Pb2TeS in R-3m, rhombohedral, (11-20) slab, from the bulk band edges by ML-r2SCAN -> electron affinity 3.80 eV
MoTe2P12 in C2/c, monoclinic by ML-r2SCAN+SOC -> valence spin splitting coefficient α 0.0000 eV Å
Ta(110) [Im-3m]/Fe3Al(110) [Fm-3m] junction by ML-r2SCAN+rVV10 -> shortest distance across 2.59 Å
Ge9Te2Pb3 in Pnma, orthorhombic by ML-r2SCAN+rVV10 -> hydrostatic bulk modulus 41 GPa
TbScS3 in Pnma, orthorhombic by ML-r2SCAN -> mean sound speed 3.25 km/s
SrFeCr2O8 in C2/m, monoclinic by ML-r2SCAN+U -> electron density of states mass 2.58 m_e
IrB in Cmcm by ML-r2SCAN -> interband ε2 (1.25 eV) 12.9
MgPt3Ge4 in P-3m1 by ML-PBEsol -> states at Fermi level 0.303 per eV per atom
La3CuGeSe7 in P63, hexagonal, H_La, in the growth that favours it most by ML-r2SCAN+rVV10 with HSE06 band edges (remark: further charges may be stable) -> formation energy with Fermi level at valence band top (charge +1) 2.18 eV
Nb2V5In4Co6Sn in R-3m, rhombohedral by ML-r2SCAN -> states at Fermi level with spin-orbit coupling 0.483 per eV per atom
BaLa2MgPtS6 in P21/m, monoclinic, at 300 K by ML-r2SCAN -> median lifetime (heat carriers) 5.3 ps
TaCuPtS4 in Imma by ML-r2SCAN+rVV10 -> vibrational free energy (298 K) -3 meV/atom